ML-r2SCAN+rVV10 predicts that AcIF2 (P-3m1) has a hole mass of 1.6 m_e.

ML-DFT-r2SCAN predicts that AlAsIr$_{2}$F$_{12}$ (P2$_{1}$/c) has a hole mass of 19 m_e.

ML-DFT-r2SCAN gives Li$_{3}$ReO$_{4}$ (P2/c) a hole mass of 3 m_e.

ML-DFT-r2SCAN predicts that Ba$_{2}$Na$_{15}$Pd$_{2}$Au$_{3}$O$_{18}$ (P$\bar{1}$) has a hole mass of 8 m_e.

ML-DFT-r2SCAN predicts that SrTi(VO$_{4}$)$_{2}$ (C2/c) has a hole mass of 4 m_e.

ML-r2SCAN+U predicts that LiZnNi$_{2}$F$_{8}$ (P2$_{1}$/c) has a hole mass of 9 m_e.

ML-r2SCAN+rVV10 predicts that triclinic MoO$_{3}$·H$_{2}$O has a hole mass of 5 m_e.

ML-r2SCAN+U gives NaSrCrF$_{6}$ (P312) a hole mass of 42 m_e.

ML-r2SCAN+rVV10 gives Cs5K23Cu2Sb6As4 (Immm) a hole mass of 4 m_e.

ML-DFT-r2SCAN predicts that KAcPo$_{2}$ (R$\bar{3}$m) has a hole mass of 0.8 m_e.

ML-r2SCAN+rVV10 predicts that LaSbS$_{2}$I$_{2}$ (P2$_{1}$/c) has a hole mass of 2.1 m_e.

ML-DFT-r2SCAN gives SrCaMoO5 (C2/m) a hole mass of 4 m_e.

ML-r2SCAN+U predicts that AlCrMo$_{2}$O$_{8}$ (P2/c) has a hole mass of 6 m_e.

ML-r2SCAN+U gives NiFe$_{2}$Si$_{2}$O$_{8}$ (P2$_{1}$/c) a hole mass of 7 m_e.

ML-r2SCAN+U gives NiReAsO$_{7}$ (P$\bar{3}$) a hole mass of 6 m_e.

ML-r2SCAN+rVV10 gives BiBrCl (Pnma) a hole mass of 2.3 m_e.

ML-r2SCAN+rVV10 gives AlH20C24N4O7 (P-1) a hole mass of 13 m_e.

ML-DFT-r2SCAN predicts that RbNa$_{2}$BN$_{2}$ (I4/mmm) has a hole mass of 2.6 m_e.

ML-r2SCAN, averaged at 300 K, over all directions gives GeC (germanium carbide) (P4$_{2}$/mnm) a mean hole mass of 0.7 mₑ.

ML-DFT-r2SCAN predicts that Li$_{4}$P$_{2}$S$_{6}$ (lithium hexathiohypodiphosphate) (P$\bar{3}$m1) has a hole mass of 1.1 m_e.

ML-r2SCAN, averaged at 300 K, over all directions gives ZnBe$_{4}$S$_{5}$ (Cmc2$_{1}$) a mean hole mass of 0.9 mₑ.

ML-r2SCAN+rVV10 predicts that Fr$_{2}$LiAmI$_{6}$ (Fm$\bar{3}$m) has a hole mass of 1.7 m_e.

ML-DFT-r2SCAN gives Th$_{2}$COTe (I$\bar{4}$m2) a hole mass of 0.7 m_e.

ML-r2SCAN+rVV10 gives AgSiSe2 (Pnma) a hole mass of 0.9 m_e.